Values estimated by a neural network for real and hypothetical materials (not simulated directly).

At the ML-r²SCAN+rVV10 level, FrCs6Mg3Zr3S15 [Pm] shows a predicted bandgap of 0.3 eV.
At the ML-r²SCAN level, Hg15Cd16MnO16Se16 [P1] shows a predicted bandgap of 0.0 eV.